Approximate values from a learned model for real and hypothetical materials (not calculations).

formula & space group & case & theory & E_f (unrelaxed) [eV] \\
\hline
Cd4Ca3O7 & Immm & V_Cd^{0} center, Cd-rich chemical potentials & ML-DFT-r2SCAN & 6 \\